Approximate values: calculated results with some random noise added.

Entry for Al on Zn's site next to a vacancy of Zn in zinc-blende ZnSe (F-43m): approximate r2SCAN acceptor ionization energy (-1/0) = about 0.2 eV.
The approximate PBE0 number for the (0/+3) CTL above the VBM of a defect pair of a Mg atom occupying a Zn lattice site and a N atom occupying an O lattice site in zincite (ZnO) (remark: the host may rearrange around Mg_Zn–N_O(+3)) is 0.39 eV.
Checked the approximate HSE06 (0/+2) CTL above the VBM for a defect pair of Sb at a substitutional site and a F interstitial defect in c-Si and got about 0.14 eV.
For the (-3/-2) CTL above the VBM of a defect pair of a C atom occupying an Al lattice site and a Zr atom occupying an Al lattice site in corundum (Al2O3) (remark: C_Al–Zr_Al(-2) has rearranged away from the named sites; the host may rearrange around C_Al–Zr_Al(-2); C_Al–Zr_Al(-3) has rearranged away from the named sites; the host may rearrange around C_Al–Zr_Al(-3)), approximate PBE0 yields 5.9 eV.
Evaluating the (-3/-2) CTL above the VBM for C on O's site next to Y on Zr's site in HfZrO4 (Pc, an ordered alloy) with approximate HSE06 gives 3.3 eV.
Turning to a defect pair of an In atom occupying a Hf lattice site and a N atom occupying an O lattice site in monoclinic HfO2 (P21/c), the approximate r2SCAN (+1/+3) CTL above the VBM amounts to about 1.15 eV.
